These calculated values have been blurred a little, so none is exact

4H-silicon carbide, phosphorus at the carbon position neighboring a carbon interstitial by approximate HSE06 -> transition level ε(2+/1+) measured from the VBM 0.96 eV
monoclinic hafnia [P2₁/c, No. 14], titanium at the hafnium position neighboring lithium at an interstitial site by approximate HSE06 -> pairing energy for Fermi level at the host's own trapped hole's level (energy released on pairing) 0.34 eV